Machine-learning estimates, not calculations

{"formula": "β-Si3N4", "case": "complex of a germanium atom occupying a silicon lattice site and an arsenic atom occupying a nitrogen lattice site (Ge_Si–As_N)", "xc": "estimated HSE06", "remark": "shallow levels aren't counted", "trap depth E_c − E_t (0/+) [eV]": 4.65}
{"formula": "β-Ga2O3", "sg": "C2/m", "case": "N on O's site next to interstitial Ni", "xc": "ML-predicted HSE06", "remark": "shallow levels aren't counted", "trap depth E_c − E_t (0/+) [eV]": 1.15}
{"formula": "4H-SiC", "case": "complex of a vanadium atom occupying a silicon lattice site and a vanadium atom occupying a silicon lattice site", "xc": "surrogate HSE06", "remark": "shallow levels aren't counted", "trap depth E_c − E_t (+/2+) [eV]": 2.69}
{"formula": "wurtzite GaN", "sg": "P63mc", "case": "Ta on Ga's site next to interstitial H", "xc": "estimated HSE06", "remark": "shallow levels aren't counted", "trap depth E_c − E_t (+/3+) [eV]": 1.57}
{"formula": "tetragonal SrTiO3", "sg": "I4/mcm", "case": "F on O's site next to Fe on Ti's site", "xc": "estimated HSE06", "remark": "shallow levels aren't counted", "trap depth E_c − E_t (−/0) [eV]": 0.38}
{"formula": "h-BN", "sg": "#194", "case": "complex of the copper interstitial and a fluorine atom occupying a nitrogen lattice site (Cu_i–F_N)", "xc": "ML-HSE06", "remark": "shallow levels aren't counted", "trap depth E_c − E_t (+/3+) [eV]": 4.56}
{"formula": "ZB GaAs", "case": "complex of the chromium interstitial and a lanthanum atom occupying a gallium lattice site (Cr_i–La_Ga)", "xc": "ML-HSE06", "remark": "shallow levels aren't counted", "trap depth E_c − E_t (0/+) [eV]": 0.36}
{"formula": "theta-Al2O3", "case": "complex of the lithium interstitial and a selenium atom occupying an oxygen lattice site (Li_i–Se_O)", "xc": "ML-HSE06", "remark": "shallow levels aren't counted", "trap depth E_c − E_t (2+/3+) [eV]": 6.06}
{"formula": "sphalerite ZnSe", "case": "complex of a missing selenium atom and a fluorine atom occupying a selenium lattice site (v_Se–F_Se)", "xc": "ML-HSE06", "remark": "shallow levels aren't counted", "trap depth E_c − E_t (−/+) [eV]": 0.33}